Surrogate-model predictions

crystal, space group, system, functional, remark, result
zinc-blende InP, -, complex formed by P-site Si and a N interstitial, ML-predicted HSE, -, "binding energy E_b (neutral defects, positive means attraction) 1.5 eV"
wurtzite GaN, No. 186, complex formed by N-site O and Ga-site Ta, estimated HSE, shallow levels aren't counted, ε(+2/+1) − E_v 2.19 eV
monoclinic HfZrO4, No. 7, "complex formed by Hf-site La and a K interstitial, atomically ordered alloy", estimated HSE, -, "binding energy E_b ((La_Hf–K_i)[−2] from La_Hf[−1] + K_i[−1], positive means attraction) 0.27 eV"
fluorite-type CaF2, -, "Cr hopping between interstitial positions, q=+2", ML-estimated r²SCAN, -, migration barrier 1.72 eV